# Estimates from a network trained on simulations for possibly hypothetical materials (not calculations)

When La2O3(110) [Ia-3] on a Sr2Ta2O7(010) [Cmcm] substrate is calculated with ML-r2SCAN+rVV10 (remark: this method failed a lab check), the interfacial work of separation is 1.3 J/m2.
We ran ML-r2SCAN+rVV10 on LuNbO4(010) [C2/c] on a LiCl(100) [Fm-3m] substrate (remark: this method failed a lab check) and found that its interfacial work of separation is 0.8 J/m2.
When IrGe4(10-11) [P3121] on a MoO3(100) [Pnma] substrate is calculated with ML-r2SCAN+rVV10 (remark: this method failed a lab check), the interfacial work of separation is 0.9 J/m2.
We ran ML-r2SCAN+rVV10 on Fm-3m NiSi2(110) on Pnma LaInO3(100) (remark: this method failed a lab check) and found that its interfacial work of separation is 1.7 J/m2.
We ran ML-r2SCAN+rVV10 on Ag(111) [Fm-3m] on an InSe(0001) [P63/mmc] substrate (remark: this method failed a lab check) and found that its interfacial work of separation is 0.6 J/m2.
When WSe2(0001) [P63/mmc] on a BeO(0001)A [P63mc] substrate is calculated with ML-r2SCAN+rVV10 (remark: this method failed a lab check), the interfacial work of separation is 0.4 J/m2.
When K2S3(110) [Cmc21] on a RuAl(110) [Pm-3m] substrate is calculated with ML-r2SCAN+rVV10 (remark: this method failed a lab check), the interfacial work of separation is 1.7 J/m2.
When Ge2ON2(110) [Cmc21] on a ZnSiN2(010) [Pna21] substrate is calculated with ML-r2SCAN+rVV10 (remark: this method failed a lab check), the interfacial work of separation is 3.5 J/m2.
When Au(111) [Fm-3m] on a ZnGeO3(0001) [R-3] substrate is calculated with ML-r2SCAN+rVV10 (remark: this method failed a lab check), the interfacial work of separation is 0.9 J/m2.
When Fm-3m Pt(100) on P63/mmc Ti2AlN(0001) is calculated with ML-r2SCAN+rVV10 (remark: this method failed a lab check), the interfacial work of separation is 6.9 J/m2.
When Bi2Ir2O7(111) [Fd-3m] on a MgAl2Se4(0001) [R-3m] substrate is calculated with ML-r2SCAN+rVV10 (remark: this method failed a lab check), the interfacial work of separation is 0.5 J/m2.
When Ta2N(10-10) [P-31m] on a BaTiO3(11-20) [R3m] substrate is calculated with ML-r2SCAN+rVV10 (remark: this method failed a lab check), the interfacial work of separation is 2.4 J/m2.